Estimates for ideal, clean interfaces

{"formula": "AlNbO4(110)/ZnTe(110) interface", "xc": "estimated r2SCAN+rVV10", "ideal work of separation [J m⁻²]": 0.47}
{"formula": "Co2MnSn(100)/AuSn(10-10) interface", "xc": "estimated r2SCAN+rVV10", "ideal work of separation [J m⁻²]": 2.72}